ML-r²SCAN gives Cr2CoMnB4 (Pmm2) an estimated E_gap of 0.00 eV.
ML-r²SCAN+rVV10 predicts that rhodium(001) on Ti-terminated 211 MAX-structured Ti2SC(0001) (remark: this method failed a lab check) has a work of separation of 5.93 J m-2.
an ML model of a dielectric-dependent hybrid+SOC predicts that the β-Al0.75In0.25GaO3/β-Al1.5In0.5O3 heterojunction grown on β-Al0.5In0.5GaO3(010) (remark: this method failed a lab check) has a valence-band edge of β-Al0.75In0.25GaO3 above that of β-Al1.5In0.5O3 of 0.28 eV.
ML-r²SCAN+rVV10 with HSE06 band edges predicts that cubic copper(I) iodide (100) covered by hexagonal hafnium(0001), coincidence cell 2 (remark: this method failed a lab check) has a φBn of 1.70 eV.